Formula & Symmetry & Theory & Imaginary part of the dielectric constant due to interband transitions at 0.5 eV \\
\hline
PtNi2B2 & I-4m2 & ML-DFT (r2SCAN) & 36.9 \\
Y2GaP3 & I4/mmm & ML-DFT (r2SCAN) & 8.7 \\
Rh$_3$InTlS$_2$ & R-3m & ML-DFT (r2SCAN) & 20.9 \\
ScZnAlGe$_2$ & P3m1 & ML-DFT (r2SCAN) & 4.6 \\